Estimates, from a fitted model

For each compound: ML-estimated band gap [electron volts]; ML-estimated formation enthalpy [eV/atom]; ML-estimated Debye temperature θ_D [K]; ML-estimated thermal conductivity κ [W/(m K)]
N2O8RbSb, 3.76 -0.79 243 1.52
Hf0.6Ti0.4O2 (hafnium titanium oxide), 3.57 -3.58 509 3.90
AlSnTe, 1.24 -0.37 190 9.0
Hg7.5As4Br0.12Cl5.88, 1.81 -0.47 141 0.53
Rb0.15Cs0.85F (rubidium cesium fluoride), 9.51 -2.87 176 0.61
AlAs0.8Sb0.2, 1.77 -0.51 364 21.0
Zr2Nd1.3Sm0.7O7 (zirconium neodymium samarium oxide), 4.74 -3.81 500 1.58
La2NbO6Te, 2.40 -3.03 323 1.61